## Co₂As₃PH₄₀C₁₆O₁₂ [P1]
ML-r2SCAN+rVV10 shifted to the HSE06 gap results
energy at which direct absorption first reaches 10 per micrometre: 5.77 eV